ML estimates for real and hypothetical materials (not simulated directly)

1. PbZn$_{11}$S$_{12}$ [C2]: ML-r2SCAN+rVV10 electron effective mass 0.4 m_e
2. FeGa$_3$O$_6$ [Cm]: ML-r2SCAN, without spin-orbit coupling, over all directions electron effective mass 13 m_e
3. Hg$_2$AgF$_6$ [P2$_1$/c]: ML-r²SCAN electron effective mass 12 m_e
4. La$_2$MgTi$_3$O$_{10}$ [I-4m2]: ML-r²SCAN electron effective mass 0.7 m_e
5. Hf$_2$TiN$_4$ [Pnma]: ML-r2SCAN+rVV10 electron effective mass 0.6 m_e
6. Rb3HSe [Pm-3m]: ML-r2SCAN+rVV10 electron effective mass 0.5 m_e
7. Cs$_2$AgNiOF$_5$ [I4mm]: ML-r²SCAN electron effective mass 3 m_e
8. C$_2$H$_{14}$ZnF$_8$N$_2$O$_4$V$_2$ [P-1]: ML-r2SCAN+U+rVV10 electron effective mass 25 m_e
9. Ca$_2$Mg$_2$P$_3$ [C2/m]: ML-r2SCAN+rVV10 electron effective mass 0.6 m_e
10. KGaWO$_5$ [C2/c]: ML-r²SCAN electron effective mass 1.4 m_e
11. CsLiPuCl$_6$ [P3$_1$]: ML-r2SCAN+rVV10 electron effective mass 34 m_e
12. Al$_2$GeO$_5$ [Cmc2$_1$]: ML-r²SCAN electron effective mass 0.4 m_e
13. CeTaH$_2$NO$_6$ [C2/c]: ML-r²SCAN electron effective mass 46 m_e
14. Sr$_2$In$_2$Se$_5$ [Ima2]: ML-r²SCAN electron effective mass 0.19 m_e
15. InCrO$_4$ [I4$_1$22]: ML-r2SCAN+U electron effective mass 5 m_e
16. GdAcO$_2$(OH)$_2$ [Pm]: ML-r²SCAN electron effective mass 0.5 m_e
17. Sr$_3$SbBr$_3$ [Pm-3m]: ML-r2SCAN+rVV10 electron effective mass 0.5 m_e
18. Fr4V2O7 [C2/m]: ML-r2SCAN+rVV10 electron effective mass 4 m_e
19. SrSm$_3$Th$_2$C$_2$N$_9$ [Pmm2]: ML-r²SCAN electron effective mass 0.8 m_e
20. ZnSn$_2$O$_5$ [Cmcm]: ML-r²SCAN electron effective mass 0.25 m_e
21. Sr$_2$RhSbO$_6$ [P-1]: ML-r2SCAN+rVV10 electron effective mass 1.0 m_e
22. (H$_3$O)HCrO$_4$ [P2$_1$2$_1$2$_1$]: ML-r2SCAN+rVV10 electron effective mass 11 m_e
23. CaRe2O8 [I-4]: ML-HSE06 with spin-orbit coupling where it matters, over all directions electron effective mass 2.6 m_e
24. CsSrCl3 [Pm-3m]: ML-r2SCAN+rVV10 electron effective mass 0.4 m_e